Predictions of a model fitted to DFT for materials that may not exist

* GaZr$_{2}$B$_{2}$ [P$\bar{6}$m2]: ML-r2SCAN cohesive energy 6.15 eV/atom
* In$_{2}$Zn$_{6}$LuLaN$_{8}$ [P4mm]: ML-r2SCAN cohesive energy 3.77 eV/atom
* RhPdCd$_{2}$CaBa [R3m]: ML-r2SCAN cohesive energy 3.07 eV/atom
* O$_{28}$H$_{20}$Te$_{6}$N$_{4}$ [P$\bar{1}$]: ML-r2SCAN+rVV10 cohesive energy 3.77 eV/atom
* Ba2Cs2LiZnF14 [C2/c]: ML-r2SCAN cohesive energy 3.72 eV/atom
* Ba3Sr2Cu8O11 [C2/c]: ML-r2SCAN cohesive energy 4.65 eV/atom
* MnSc$_{2}$Ge$_{4}$ [Amm2]: ML-r2SCAN cohesive energy 4.31 eV/atom
* Zr$_{4}$In$_{2}$B$_{5}$ [R$\bar{3}$m]: ML-r2SCAN cohesive energy 6.10 eV/atom
* H29C27SNO4 [R3]: ML-r2SCAN+rVV10 cohesive energy 4.91 eV/atom
* InTlBr4 [P2/c]: ML-r2SCAN+rVV10 cohesive energy 2.75 eV/atom
* CuCo$_{6}$Si [Fm$\bar{3}$m]: ML-r2SCAN cohesive energy 4.64 eV/atom
* Co$_{2}$Mg$_{2}$P [P4/mbm]: ML-r2SCAN cohesive energy 3.50 eV/atom